crystal  method  remark  result
interface of Al0.8125Ga0.1875As0.25Sb0.75 with Zn0.3125Mg0.6875S0.25Se0.75, coherently strained to (001)-oriented InAs  ML-HSE06 + spin-orbit coupling  this method failed a lab check  valence-band offset (Al0.8125Ga0.1875As0.25Sb0.75 minus Zn0.3125Mg0.6875S0.25Se0.75) 1.70 eV
interface of GaAs0.375P0.625 with AlP, coherently strained to (001)-oriented GaAs  ML-HSE06 + spin-orbit coupling  this method failed a lab check  valence-band offset (GaAs0.375P0.625 minus AlP) 0.74 eV
interface of In0.3125Ga0.6875As with GaAs, coherently strained to (110)-oriented InP  ML-HSE06 + spin-orbit coupling  this method failed a lab check  valence-band offset (In0.3125Ga0.6875As minus GaAs) -0.07 eV
interface of Al0.3125Ga0.6875As with Zn0.5625Cd0.1875Mg0.25S0.4375Se0.125Te0.4375, coherently strained to (001)-oriented GaAs  ML-HSE06 + spin-orbit coupling  this method failed a lab check  valence-band offset (Al0.3125Ga0.6875As minus Zn0.5625Cd0.1875Mg0.25S0.4375Se0.125Te0.4375) 0.33 eV
AlAs/Hg0.5Mg0.5S0.875Te0.125 on GaAs(001)  ML-HSE06 + spin-orbit coupling  this method failed a lab check  valence-band offset (AlAs minus Hg0.5Mg0.5S0.875Te0.125) 0.44 eV
In0.8125Al0.1875As0.4375P0.5625/In0.625Al0.375As on InP(001)  ML-HSE06 + spin-orbit coupling  this method failed a lab check  valence-band offset (In0.8125Al0.1875As0.4375P0.5625 minus In0.625Al0.375As) -0.16 eV
In0.25Al0.75N/In0.0625Al0.9375N on Al0.5Ga0.5N(10−10)  ML-HSE06 + spin-orbit coupling  this method failed a lab check  valence-band offset (In0.25Al0.75N minus In0.0625Al0.9375N) 0.47 eV
Al0.9375Ga0.0625As/In0.25Al0.75As0.4375P0.5625 on InP(110)  ML-HSE06 + spin-orbit coupling  this method failed a lab check  valence-band offset (Al0.9375Ga0.0625As minus In0.25Al0.75As0.4375P0.5625) 0.09 eV